Surrogate-model predictions

estimated r2SCAN+rVV10 predicts that a film of Zr2N2S(0001) (P6_3/mmc) on zinc germanium nitride (100) (Pna2_1) has a work of separation of 1.58 J/m².
estimated r2SCAN+rVV10 gives P6/mmm YSi2(10-10) on I-42d CuGaTe2(110) (remark: this method failed a lab check: work of separation) a work of separation of 0.82 J/m².
estimated r2SCAN+rVV10 predicts that a film of HoTl(110) (Pm-3m) on tetrairon nitride (100) (Pm-3m) has a work of separation of 3.09 J/m².
estimated r2SCAN+rVV10 predicts that a film of titanium aluminum carbide 312 (0001) (P6_3/mmc) on tellurium dioxide (100) (P4_12_12) (remark: this method failed a lab check: work of separation) has a work of separation of 6.12 J/m².
estimated r2SCAN+rVV10 gives P63/mmc Ti3Al(0001) on P4mm PbTiO3(100) (remark: this method failed a lab check: work of separation) a work of separation of 2.88 J/m².
estimated r2SCAN+rVV10 gives a film of Sc3InN(110) (Pm-3m) on niobium diboride (10-11) (P6/mmm) a work of separation of 2.6 J/m².
estimated r2SCAN+rVV10 predicts that a film of HgIn(10-14) (R-3m) on V3B2(100) (P4/mbm) has a work of separation of 2.67 J/m².
estimated r2SCAN+rVV10 predicts that zirconium disilicide (001) with a CuPd(110) overlayer (remark: this method has passed no lab check, and failed one on pairs that react) has a work of separation of 3.51 J/m².
estimated r2SCAN+rVV10 predicts that a film of cesium fluoride (110) (Fm-3m) on titanium dioxide (110) (P4_2/mnm) has a work of separation of 0.65 J/m².
estimated r2SCAN+rVV10 gives a film of hafnium monosilicide (110) (Pnma) on indium phosphate (001) (Cmcm) (remark: this method failed a lab check: work of separation) a work of separation of 2.16 J/m².
estimated r2SCAN+rVV10 gives a film of iridium(111) (Fm-3m) on lanthanum tantalate (001) (P2_1/c) (remark: this method failed a lab check: work of separation) a work of separation of 1.06 J/m².
estimated r2SCAN+rVV10 predicts that a film of PtTe(0001) (R-3m) on PtAl(100) (P2_13) has a work of separation of 1.25 J/m².